Rough figures, taken from calculations and perturbed at random.

The approximate r²SCAN functional places the interface segregation energy E_seg with respect to bulk Ge for carbon occupying Ge or Si lattice sites at the interface of germanium on (111)-oriented silicon (at a coverage of 0.65 × 10¹⁴ atoms cm⁻²) at about -0.22 eV.
The approximate HSE06 data give the binding energy of the complex (EF = Ev + Eg/2, > 0 is attractive) for the complex formed by Cl replacing Se and Ta replacing W in 2H-WSe2 as about 0.42 eV.
For reference, the approximate r2SCAN+rVV10 with HSE06 band edges barrier height for electrons going from the bottom layer to the top layer for a WSSe/WS2 heterobilayer is 0.50 eV.
We report the approximate r²SCAN metastable (2-/-) level relative to the valence band maximum for the complex formed by Ca replacing Y and Si replacing Y in cubic Y2O3 as about 4.20 eV.
Checked the approximate r2SCAN+rVV10 with HSE06 band edges barrier height for holes going from the film to the substrate for the P-3m1 BaMg2P2(0001)/P-3m1 Tm2O2S(0001) heterojunction (remark: 4f levels left out) and got 2.02 eV.
The barrier height for holes going from the bottom layer to the top layer for a ZrSSe/MoTe2 heterobilayer (remark: unreliable, as it has next to no gap; this method failed a lab check: barrier for holes), according to approximate r2SCAN+rVV10 with HSE06 band edges, is 1.0 eV.
Property: barrier height for holes going from the bottom layer to the top layer; system: a SnSb2Te4/Bi2Se3 heterobilayer (remark: unreliable, as it has next to no gap; this method failed a lab check: barrier for holes); approximate r2SCAN+rVV10 with HSE06 band edges value: -0.9 eV.
Going by approximate r²SCAN, the upper limit of the migration energy within the (0 0 1) plane for interstitial Sb (Sb(i)) diffusion in InGaAs2 (P-4m2, #115, ordered zinc-blende, +1 charge state) (remark: The search reached its limit of time before it had tried every likely hop, so a lower path is likelier than usual) should be 0.80 eV.
The entry for Si0.625Ge0.375/Si0.1875Ge0.8125 on Si0.75Ge0.25(001) records the approximate HSE06 + SOC barrier height for electrons going from the first layer to the second layer as about 0.1 eV.
Within the approximate r2SCAN with hybrid band edges approximation, the barrier height for holes going from the semiconductor to the insulator for 1L MoSe2 covered by a-TiO1.45N0.36 (remark: a learned potential made the glass; this method failed its lab check) takes the value 1.91 eV.
The predicted shift in the Schottky barrier for electrons for the Sb-doped a-Co0.50Si0.50/Si contact (sample 4, dopant on Si site 1 in plane 2, with 4 Si neighbors), using approximate r2SCAN (VASP, relaxed), is -0.32 eV.
With the approximate HSE06 functional, the metastable (-/0) level relative to the valence band maximum for the complex formed by Be replacing Ga and N replacing O in β-Ga2O3 works out to about 1.35 eV.
Going by approximate HSE06, the migration barrier in the (0 0 1) plane for interstitial Ar (Ar(i)) diffusion in AlN (P63mc, #186, wurtzite, neutral) (remark: r2SCAN's barrier changed by +0.46 eV from the smaller supercell to the larger, so it may not be converged in the cell's size) should be 1.55 eV.
The approximate HSE06 + SOC barrier height for electrons going from the first layer to the second layer for the Si1−xGex (x = 0.25)–Si1−xGex (x = 0.5625) heterointerface (substrate: Si0.75Ge0.25(001)) is about 0.33 eV.
When the SrZrxSn1−xO3 (x = 0.25)–LaGaxSc1−xO3 (x = 0.25) heterointerface (substrate: LaGa0.25Sc0.75O3(001)) is treated with approximate dielectric-dependent hybrid + SOC, the barrier height for holes going from the first layer to the second layer is about -0.83 eV.
